A fitted model's guesses (not first-principles results).

ML-DFT-r2SCAN run on HfO2–Ru3W interface, with 7 interfacial O atoms per nm² (remark: a learned potential made the glass) finished: ideal work of separation with unrelaxed surfaces = 2.29 J/m2
ML-DFT-r2SCAN run on HfO2–crystalline Nb3Ta interface (remark: a learned potential made the glass) finished: ideal work of separation with unrelaxed surfaces = 3.03 J/m2
ML-DFT-r2SCAN run on WLa on amorphous ZrO2 (remark: a learned potential made the glass) finished: ideal work of separation with unrelaxed surfaces = 3.30 J/m2
ML-DFT-r2SCAN run on HfO2–crystalline W3Sb interface (remark: a learned potential made the glass) finished: ideal work of separation with unrelaxed surfaces = 1.04 J/m2